Surrogate-model predictions

Compound & Space group & Case & Theory & Remark & Result \\
\hline
orthorhombic Si2N2O & - & V_O vacancy paired with a N atom at an interstitial site & ML-predicted HSE06 & - & charge-neutral pair binding energy 2.25 eV \\
ZnTe & F-43m & H_i defect next to In substituting for Zn & ML-HSE06 & shallow levels aren't counted & transition level above valence band (+2/0) 0.68 eV \\
rock-salt MgO & - & Te_O substitution next to a H_i interstitial & surrogate HSE06 & shallow levels aren't counted & transition level above valence band (+3/+2) 0.91 eV \\
InGaZnO4 & P2/m & first-neighbour pair formed by Zr substituting for Ga and the Li-on-Zn substitution, an ordered alloy & ML-predicted HSE06 & shallow levels aren't counted & E(+1/0) − E_VBM 0.22 eV \\
β-Si3N4 & P63/m & complex of the C-on-Si substitution and C substituting for N at nearest-neighbour separation & ML-predicted HSE06 & - & equilibrium binding energy at the valence band's top 2.27 eV \\
wurtzite GaN & - & nearest-neighbor pair of a Mn_i interstitial and a hydrogen interstitial & ML-HSE06 & shallow levels aren't counted & 0/-1 level, VBM-referenced 3.09 eV \\
monoclinic ZrO2 & P21/c & single Ba atom replacing Zr and Hf occupying one Zr site on neighbouring sites & ML-HSE06 & shallow levels aren't counted & location of ε(+1/0) above the valence band edge 0.66 eV \\
bixbyite In2O3 & - & N in place of one O atom next to substitutional Na on the In sublattice & ML-predicted HSE06 & - & defect-pair binding energy for N_O(+4) + Na_In(0) → N_O–Na_In(+4) 3.86 eV \\